ML-r2SCANh predicts that CaCMgNbO6 (Pc, no. 7) has a static dielectric constant of 14.5.

ML-r2SCANh predicts that Sn2S5 (C2, no. 5) has a static dielectric constant of 12.0.

ML-DFT-r2SCAN predicts that Ca2IrVO6 (Cmc2_1, no. 36) has a static dielectric constant of 12.6.

ML-HSE06+D3 predicts that BaLuCuSe3 (Cmcm, no. 63) has a static dielectric constant of 14.0.

ML-r2SCAN and r2SCAN+rVV10 predicts that CsCdAuSe2 (Cmme, no. 67) has a static dielectric constant of 9.6.

ML-r2SCAN+U and HSE06 predicts that Zn2FeSbO6 (R3, no. 146) has a static dielectric constant of 17.7.

ML-r2SCAN and r2SCAN+rVV10 predicts that CdMgTe2 (R3m) has a static dielectric constant of 8.7.

ML-PBEsol+U predicts that Ba3TaGa3O11 (C2/m, no. 12) has a static dielectric constant of 15.8.

ML-DFT-r2SCAN predicts that HgMgS2 (Pna2_1, no. 33) has a static dielectric constant of 11.0.

ML-DFT-r2SCAN gives VMnSi4 (P6_422, no. 181) a static dielectric constant of 55.2.

ML-DFT-r2SCAN gives CNAS (Ca3Al3NbSi2O14) a static dielectric constant of 16.8.

ML-DFT-r2SCAN gives Cs21FeAgBi7Se23 (P2_13, no. 198) a static dielectric constant of 9.4.

ML-DFT-r2SCAN gives BaSr3O4 (R-3) a static dielectric constant of 21.2.

ML-r2SCAN and HSE06 predicts that Sr2CuWO6 (P-1, no. 2) has a static dielectric constant of 22.7.

ML-DFT-r2SCAN predicts that LiSb3O8 (C2/c, no. 15) has a static dielectric constant of 11.9.

ML-DFT-r2SCAN predicts that Ca2Mg4Zn3F18 (I4/mmm, no. 139) has a static dielectric constant of 7.1.

ML-r2SCAN and r2SCAN+rVV10 gives CaLaCuSe2S (Cmcm) a static dielectric constant of 15.7.

ML-r2SCAN and r2SCAN+rVV10 predicts that AuPuBr6 (C2/m, no. 12) has a static dielectric constant of 8.6.

ML-DFT-r2SCAN gives La2ScP3S12 (P2_12_12, no. 18) a static dielectric constant of 10.3.

ML-r2SCAN and r2SCAN+rVV10 predicts that Ga2TeSe2 (I4_1md, no. 109) has a static dielectric constant of 8.9.

ML-r2SCAN+U and HSE06 predicts that Ba6LaNbTc4O18 (P-3m1, no. 164) has a static dielectric constant of 27.9.

ML-r2SCAN+rVV10 predicts that P7SbO20 (P4/nmm, no. 129) has a static dielectric constant of 5.96.

ML-r2SCAN+U, with HSE06's ε∞ predicts that Sr8Cr3RhV4O24 (P-1, no. 2) has a static dielectric constant of 50.2.

ML-DFT-r2SCAN gives KY(SeO4)2 (I-4, no. 82) a static dielectric constant of 10.5.